ML-DFT (r2SCAN) gives a-Zr–Sn–Se (35 at.% Zr, 14 at.% Sn and 51 at.% Se) (remark: a learned potential made the glass) a static dielectric constant of 24.4.